Surrogate-model predictions

rutile IrO2 (101) on top of tetragonal MoSi2 (001) by ML-predicted r2SCAN+rVV10 -> work of separation 3.65 J/m²
P-3m1 ZrTe2(0001) on Fm-3m SrTe(100) by ML-predicted r2SCAN+rVV10 (remark: this method failed a lab check: work of separation) -> work of separation 0.34 J/m²
hexagonal NiSb (10-10) on top of orthorhombic InPO4 (001) by ML-predicted r2SCAN+rVV10 (remark: this method failed a lab check: work of separation) -> work of separation 1.03 J/m²
cubic LuPd (111) on top of trigonal SnS2 (0001) by ML-predicted r2SCAN+rVV10 (remark: this method failed a lab check: work of separation) -> work of separation 3.55 J/m²
γ′-Cu3Al (001) on top of C40 TaGe2 (0001) by ML-predicted r2SCAN+rVV10 -> work of separation 3.11 J/m²
trirutile Bi2MgO6 (100) on top of sillenite Bi12GeO20 (100) by ML-predicted r2SCAN+rVV10 -> work of separation 1.24 J/m²
cubic TiPtGe (110) on top of monoclinic Cu2SiS3 (010) by ML-predicted r2SCAN+rVV10 -> work of separation 1.71 J/m²
Ce (001)/B-terminated YB2 (0001) stack by ML-predicted r2SCAN+rVV10 (remark: this method has passed no lab check, and failed one on pairs that react) -> work of separation 5.86 J/m²
P63/mmc InSe(0001) on P21/c BaO2H2(001) by ML-predicted r2SCAN+rVV10 -> work of separation 0.32 J/m²
bcc W (111) on top of hexagonal Ni3N (0001) by ML-predicted r2SCAN+rVV10 -> work of separation 5.24 J/m²
cubic LuMg (111) on top of trigonal TiTe2 (0001) by ML-predicted r2SCAN+rVV10 -> work of separation 1.75 J/m²
TiO2 (100) [P4_2/mnm] on top of rhombohedral CaMgC2O6 (10-14) by ML-predicted r2SCAN+rVV10 -> work of separation 0.81 J/m²
hexagonal AlB2 (0001) on top of monoclinic Ir4Si5 (001) by ML-predicted r2SCAN+rVV10 -> work of separation 3.24 J/m²
Fm-3m CoSi2(111) on I4/m Ga2Te5(121) by ML-predicted r2SCAN+rVV10 (remark: this method failed a lab check: work of separation) -> work of separation 1.16 J/m²
B20 PdGa (110) on top of cubic TiN (100) by ML-predicted r2SCAN+rVV10 -> work of separation 1.59 J/m²
Zr(0001) on SnO(001) (litharge structure) by ML-predicted r2SCAN+rVV10 (remark: this method failed a lab check: a work of adhesion's change between two substrates) -> work of separation 1.53 J/m²